Surrogate-model predictions

At the ML-r2SCAN+rVV10 level, a dicobalt silicide (001) [Pnma]/molybdenum(100) [Im-3m] stack shows an interfacial work of separation of 4.8 J m-2. According to ML-r2SCAN+rVV10, a Bi2Te2Se(0001) [R-3m]/hafnium diselenide (0001) [P-3m1] stack has an interfacial work of separation of 0.2 J m-2. According to ML-r2SCAN+rVV10, Pm-3m LaMg(100) on P-3m1 Ta2C(01-11) has an interfacial work of separation of 2.2 J m-2. At the ML-r2SCAN+rVV10 level, a bismuth ruthenate (100) [Fd-3m]/HfMo2(100) [Fd-3m] stack shows an interfacial work of separation of 5.4 J m-2. At the ML-r2SCAN+rVV10 level, a V3B4(112) [Immm]/zirconium carbide (100) [Fm-3m] stack shows an interfacial work of separation of 3.5 J m-2. According to ML-r2SCAN+rVV10, a ruthenium aluminide (100) [Pm-3m]/iron carbide (010) [Pnma] stack has an interfacial work of separation of 5.4 J m-2. According to ML-r2SCAN+rVV10, Im-3 CoSb3(110) on R-3m RbYS2(10-14) has an interfacial work of separation of 0.7 J m-2. At the ML-r2SCAN+rVV10 level, an YbHg(100) [Pm-3m]/neodymium monotelluride (100) [Fm-3m] stack shows an interfacial work of separation of 1.3 J m-2. At the ML-r2SCAN+rVV10 level, a lithium orthotantalate (001) [C2/c]/barium magnesium tungstate (100) [Fm-3m] stack shows an interfacial work of separation of 2.3 J m-2. According to ML-r2SCAN+rVV10, Fd-3m YNi2(110) on P63/mmc V2GaC(10-10) has an interfacial work of separation of 2.7 J m-2. At the ML-r2SCAN+rVV10 level, C2/m Nb2Se(001) on P6/mmm SrPd5(10-10) shows an interfacial work of separation of 2.3 J m-2. At the ML-r2SCAN+rVV10 level, CuPd(110)/polar orthorhombic hafnia-structured hafnium oxide (100) (remark: this method failed a lab check: a work of adhesion's change between two substrates) shows an interfacial work of separation of 1.3 J m-2. At the ML-r2SCAN+rVV10 level, a nickel ditelluride (0001) [P-3m1]/copper(111) [Fm-3m] stack shows an interfacial work of separation of 1.6 J m-2. According to ML-r2SCAN+rVV10, an aluminum titanate (010) [Cmcm]/MgBe2N2(10-11) [P-3m1] stack has an interfacial work of separation of 0.9 J m-2. At the ML-r2SCAN+rVV10 level, P42/mnm MoO2(001) on Fm-3m ErSb(100) shows an interfacial work of separation of 1.5 J m-2. According to ML-r2SCAN+rVV10, C2 Ni5Ge3(100) on F-43m HoNiSb(110) (remark: this method failed a lab check: work of separation) has an interfacial work of separation of 2.6 J m-2.